Task: estimate the ML-HSE06 with spin–orbit coupling result for the GaAsP (P content 37.5%)/AlP heterojunction on ZnSe(001) (remark: this method failed a lab check).
Answer: conduction-band edge of AlP above that of GaAs₀.₆₂₅P₀.₃₇₅ -0.5 eV

Task: estimate the ML-HSE result for the Ag₅(NO₄)Te (211) surface (space group P4/nmm) (from the bulk band edges).
Answer: ionization potential 5.7 eV

Q: What does ML-r2SCAN+rVV10 give for Al3Sc(111) on N-ended Ti3AlN(001) (antiperovskite structure) (remark: this method failed a lab check)?
A: The interface separation energy is 2.4 J m-2.

Task: estimate the ML-r2SCAN with HSE06 band edges result for Co at the Cu position in silver copper sulfide (space group Pnma) (remark: further charges may be stable).
Answer: trap level E_t − E_v (+/0) 0.4 eV

Task: estimate the ML-r2SCAN+rVV10 with HSE06 band edges result for F-43m AlSb(100) on F-43m GaAs(100).
Answer: valence-band edge of AlSb above that of GaAs 0.0 eV

Task: estimate the ML-r2SCAN+rVV10 with HSE06 band edges result for Be on Ag's site in AgBe2YbTe4 (space group I-42m) (remark: further charges may be stable).
Answer: trap level E_t − E_v (+/0) 1.0 eV

Q: What does ML-r²SCAN give for Sr2CaSn2Fe2 (space group P21/m)?
A: The electrical resistivity at 300 K is 122 μΩ cm.

Q: What does ML-r²SCAN give for Ni₅RuZn₆ (space group Cmmm)?
A: The formation energy from the elements is -0.2 eV/atom.

Q: What does ML-r2SCAN+rVV10 with HSE06 band edges give for Cu₂ZnSnS₄(100) (I4̄) on top of Al₂O₃(011̄2) (R3̄c)?
A: The valence-band edge of Cu₂ZnSnS₄ above that of Al₂O₃ is 3.0 eV.

Q: What does ML-r2SCAN+rVV10 give for PtAlNbO₆ (space group Pnc2)?
A: The predicted E_g is 1.5 eV.

Q: What does ML-r²SCAN give for amorphous Hf59Nb31Se10 oxide (remark: a learned potential made the glass)?
A: The static dielectric constant is 19.

Q: What does ML-r2SCAN+U+rVV10 and HSE06 give for KNpF₆ (space group R3̄m)?
A: The static dielectric constant ε_0 is 6.1.

Q: What does ML-r2SCAN+rVV10 give for bilayer ScPSe4 (remark: this method failed a lab check)?
A: The separation energy per unit area is 0.25 J m-2.

Q: What does ML-r2SCAN+rVV10 give for glassy indium zinc tungsten oxide (Zn/(In+Zn+W) = 0.19, W/(In+Zn+W) = 0.18) (remark: a learned potential made the glass)?
A: The ρ is 6.8 g/cc.

Q: What does ML-HSE give for NaCrO₃F (space group P1)?
A: The predicted E_g is 4.2 eV.

Q: What does ML-r2SCAN+rVV10 give for ordered KBr₀.₂₅Cl₀.₇₅ (space group Pmmm)?
A: The hole effective mass m_p* is 2.7 m0.